Estimated by a model fitted to DFT

ordered Si0.5Ge0.5 (space group F-43m), Al_i diffusion, ordered zinc-blende, q = -1 by surrogate DFT-r2SCAN -> migration barrier 1.09 eV
ordered In0.5Ga0.5As (space group P-4m2), Sn_i diffusion, ordered zinc-blende, q = +1 by ML-DFT-HSE06 -> migration barrier 0.7 eV
Si (silicon), Be_i diffusion, q = 0 by estimated DFT-r2SCAN -> migration barrier 0.64 eV
TiO2 (titanium dioxide) (space group I41/amd), Pd_i diffusion, anatase, q = 0 by estimated DFT-r2SCAN -> migration barrier 0.89 eV
Si2N2O (space group Cmc21), C migration by the vacancy mechanism, orthorhombic, on N's site, paired with a vacancy of N, charge 0 by ML-predicted DFT-r2SCAN -> migration barrier 4.6 eV
La2O3 (lanthanum oxide) (space group P-3m1), C_i diffusion, hexagonal, q = 0 by ML-DFT-r2SCAN -> migration barrier 1.64 eV
ZnTe (zinc telluride), Zr_i diffusion, q = +1 by ML-predicted DFT-r2SCAN -> migration barrier 1.61 eV
SiC (space group P63mc), Cr migration by the vacancy mechanism, 4H, on Si's site, paired with a vacancy of Si, charge 0 by ML-DFT-r2SCAN -> migration barrier 5.26 eV
BeO (beryllium oxide) (space group P63mc), Pd_i diffusion, wurtzite, q = 0 by surrogate DFT-r2SCAN -> migration barrier 0.63 eV
Y2O3 (yttrium oxide) (space group Ia-3), N_i diffusion, bixbyite, q = +1 by ML-DFT-r2SCAN -> migration barrier 1.63 eV
BAs (boron arsenide) (space group F-43m), Hf_i diffusion, zinc-blende, q = +3 by surrogate DFT-r2SCAN -> migration barrier 2.34 eV
Al2O3 (alumina) (space group C2/m), Mg_i diffusion, θ-phase, q = 0 by estimated DFT-HSE06 -> migration barrier 0.53 eV
GaAs (space group F-43m), C migration by the interstitial mechanism, zinc-blende, charge -2 by ML-estimated DFT-HSE06 -> migration barrier 1.09 eV
AlN (space group P63mc), Mo migration by the vacancy mechanism, wurtzite, on Al's site, paired with a vacancy of Al, charge 0 by ML-estimated DFT-HSE06 -> migration barrier 3.16 eV
WS2 (tungsten disulfide) (space group P63/mmc), Ca_i diffusion, bulk 2H, q = +2 by ML-predicted DFT-r2SCAN -> migration barrier 1.41 eV
AlAs (space group F-43m), Ba migration by the vacancy mechanism, zinc-blende, on Al's site, paired with a vacancy of Al, charge -4 by ML-DFT-HSE06 -> migration barrier 2.4 eV
Sc2O3 (scandium oxide) (space group Ia-3), W_i diffusion, bixbyite, q = 0 by ML-estimated DFT-r2SCAN -> migration barrier 2.11 eV
GeO2 (germanium dioxide) (space group P3121), carbon–vacancy pair moving on the oxygen sublattice, α-quartz, q = -2 by estimated DFT-r2SCAN -> migration barrier 3.4 eV
ZrO2 (space group P42/nmc), Ni migration by the interstitial mechanism, tetragonal, charge 0 by ML-estimated DFT-r2SCAN -> migration barrier 1.33 eV
SnO (tin monoxide) (space group P4/nmm), Hf_i diffusion, tetragonal, q = +2 by ML-predicted DFT-r2SCAN -> migration barrier 1.35 eV
YF3 (yttrium fluoride) (space group Pnma), Ge_i diffusion, orthorhombic, q = +4 by estimated DFT-r2SCAN -> migration barrier 1.92 eV
Ga2O3 (space group C2/m), He migration by the interstitial mechanism, β-phase, charge 0 by surrogate DFT-r2SCAN -> migration barrier 0.58 eV
HfO2 (hafnium oxide) (space group P21/c), Cu_i diffusion, monoclinic, q = -1 by surrogate DFT-r2SCAN -> migration barrier 1.97 eV
TaC (space group Fm-3m), As migration by the vacancy mechanism, rock-salt, on C's site, paired with a vacancy of C by estimated DFT-r2SCAN -> migration barrier 4.03 eV